Estimates for ideal, clean interfaces

[ML-predicted r²SCAN+rVV10] P63/mmc NbSe2(0001) on Pnma PdGe(011): ideal work of separation = 0.97 J/m2
[ML-predicted r²SCAN+rVV10] Pm-3m Ti3AlC(100) on I41md NbP(101): ideal work of separation = 3.43 J/m2
[ML-predicted r²SCAN+rVV10] SrMg (110) (Pm-3m) on a neodymium oxychloride (001) (P4/nmm) substrate (remark: this method failed a lab check: work of separation): ideal work of separation = 0.44 J/m2
[ML-predicted r²SCAN+rVV10] I41md NbAs(001) on C2/m NbAs2(20-1): ideal work of separation = 3.91 J/m2
[ML-predicted r²SCAN+rVV10] VRh3 (110) (Pm-3m) on a nickel (100) (Fm-3m) substrate: ideal work of separation = 4.46 J/m2
[ML-predicted r²SCAN+rVV10] La(001) on TaN(10−11) (ε-TaN structure) (remark: this method has passed no lab check, and failed one on pairs that react): ideal work of separation = 2.74 J/m2
[ML-predicted r²SCAN+rVV10] iridium oxide (101) (P4_2/mnm) on a LiZn (100) (Fd-3m) substrate: ideal work of separation = 3.26 J/m2
[ML-predicted r²SCAN+rVV10] barium zirconate (110) (Pm-3m) on a lithium oxide (111) (Fm-3m) substrate: ideal work of separation = 0.48 J/m2